Machine-learning estimates, not calculations

estimated r2SCAN+rVV10 predicts that orthorhombic PtSi(100)/cubic ZnSe(110) (remark: this method failed a lab check: work of separation) has an ideal work of separation of 0.85 J/m^2.
estimated r2SCAN+rVV10 predicts that trigonal PtSe<sub>2</sub>(0001)/monoclinic Ni<sub>5</sub>Ge<sub>3</sub>(110) has an ideal work of separation of 1.36 J/m^2.
estimated r2SCAN+rVV10 gives cubic Mg<sub>2</sub>Sn(111)/hexagonal CdS(0001)A an ideal work of separation of 1.02 J/m^2.
estimated r2SCAN+rVV10 gives Pm-3m NdHg(110) on Fm-3m Tl2PtCl6(110) (remark: this method failed a lab check: work of separation) an ideal work of separation of 1.92 J/m^2.
estimated r2SCAN+rVV10 gives Fm-3m ScB12(111) on P42/mnm RuO2(101) an ideal work of separation of 3.87 J/m^2.
estimated r2SCAN+rVV10 gives tetragonal YB<sub>4</sub>(001)/rhombohedral Y<sub>2</sub>C(10-14) an ideal work of separation of 4.53 J/m^2.
estimated r2SCAN+rVV10 predicts that tetragonal NbP(001)/orthorhombic Sc<sub>2</sub>Te<sub>3</sub>(001) (remark: this method failed a lab check: work of separation) has an ideal work of separation of 1.86 J/m^2.
estimated r2SCAN+rVV10 gives cubic Bi<sub>2</sub>Ru<sub>2</sub>O<sub>7</sub>(110)/orthorhombic Sr<sub>2</sub>SnS<sub>4</sub>(100) (remark: this method failed a lab check: work of separation) an ideal work of separation of 1.02 J/m^2.
estimated r2SCAN+rVV10 gives Pm-3m CsPbBr3(100) on P4/nmm NdOCl(001) an ideal work of separation of 0.42 J/m^2.
estimated r2SCAN+rVV10 gives cubic TiRe(100)/cubic Li(100) an ideal work of separation of 2.67 J/m^2.
estimated r2SCAN+rVV10 gives cubic DyH<sub>2</sub>(110)/monoclinic Cu<sub>2</sub>SiS<sub>3</sub>(010) (remark: this method failed a lab check: work of separation) an ideal work of separation of 1.76 J/m^2.
estimated r2SCAN+rVV10 predicts that hexagonal Ru(10-10)/cubic HfRu(110) has an ideal work of separation of 5.3 J/m^2.
estimated r2SCAN+rVV10 gives trigonal GeO<sub>2</sub>(10-10)/tetragonal ZnF<sub>2</sub>(101) an ideal work of separation of 2.21 J/m^2.
estimated r2SCAN+rVV10 predicts that cubic InAs(110)/tetragonal AgInSe<sub>2</sub>(103) has an ideal work of separation of 0.75 J/m^2.
estimated r2SCAN+rVV10 gives Fm-3m Th(100) on R-3m BaTiF6(11-20) (remark: this method failed a lab check: work of separation) an ideal work of separation of 1.01 J/m^2.
estimated r2SCAN+rVV10 predicts that tetragonal ZnSnP<sub>2</sub>(100)/tetragonal Cu<sub>2</sub>ZnSnSe<sub>4</sub>(100) has an ideal work of separation of 1.4 J/m^2.
estimated r2SCAN+rVV10 gives the orthorhombic perovskite-structured CaTiO<sub>3</sub>(001)/Zr(0001) interface (remark: this method failed a lab check: a work of adhesion's change between two substrates) an ideal work of separation of 2.39 J/m^2.
estimated r2SCAN+rVV10 predicts that P63/mmc Ru(10-11) on P21/c TaON(100) (remark: this method failed a lab check: work of separation) has an ideal work of separation of 2.03 J/m^2.
estimated r2SCAN+rVV10 predicts that W(110) [Im-3m]/rhombohedral B<sub>6</sub>As(10-11) (remark: this method failed a lab check: work of separation) has an ideal work of separation of 4.2 J/m^2.
estimated r2SCAN+rVV10 predicts that cubic Au(100)/tetragonal Ca<sub>2</sub>ZnN<sub>2</sub>(001) (remark: this method failed a lab check: work of separation) has an ideal work of separation of 1.1 J/m^2.
estimated r2SCAN+rVV10 gives hexagonal MgTe(10-10)/cubic Na<sub>2</sub>Te(111) an ideal work of separation of 0.39 J/m^2.
estimated r2SCAN+rVV10 gives cubic Yb(110)/tetragonal Nb<sub>3</sub>B<sub>2</sub>(100) an ideal work of separation of 2.22 J/m^2.
estimated r2SCAN+rVV10 predicts that monoclinic Bi<sub>2</sub>Ti<sub>4</sub>O<sub>11</sub>(201)/trigonal La<sub>2</sub>O<sub>3</sub>(0001) has an ideal work of separation of 1.3 J/m^2.
estimated r2SCAN+rVV10 gives Rh(111) on C(001) (diamond structure) (remark: this method failed its lab check) an ideal work of separation of 3.93 J/m^2.
estimated r2SCAN+rVV10 gives orthorhombic LaBO<sub>3</sub>(011)/cubic Mg<sub>2</sub>GeO<sub>4</sub>(111) an ideal work of separation of 2.25 J/m^2.
estimated r2SCAN+rVV10 predicts that cubic ScPt<sub>3</sub>(111)/orthorhombic AlGaN<sub>2</sub>(100) [wurtzite (11-20)] (remark: this method failed a lab check: work of separation) has an ideal work of separation of 2.48 J/m^2.
estimated r2SCAN+rVV10 gives cubic CoGa(111)/cubic Co<sub>2</sub>FeAl(111) an ideal work of separation of 5.57 J/m^2.
estimated r2SCAN+rVV10 gives hexagonal WC(10-10)/cubic Nb(110) an ideal work of separation of 5.77 J/m^2.
estimated r2SCAN+rVV10 gives Au(001) on WSi2(101) (molybdenum disilicide structure) (remark: this method has passed no lab check, and failed one on pairs that react) an ideal work of separation of 2.83 J/m^2.
estimated r2SCAN+rVV10 gives trigonal Pr<sub>2</sub>O<sub>3</sub>(0001)/SiC(111)A [F-43m] an ideal work of separation of 2.41 J/m^2.
estimated r2SCAN+rVV10 gives trigonal Sc<sub>2</sub>C(0001)/hexagonal AuSn(10-10) an ideal work of separation of 2.5 J/m^2.
estimated r2SCAN+rVV10 predicts that cubic YNi<sub>2</sub>(111)/trigonal ZrSe<sub>2</sub>(0001) (remark: this method failed a lab check: work of separation) has an ideal work of separation of 1.96 J/m^2.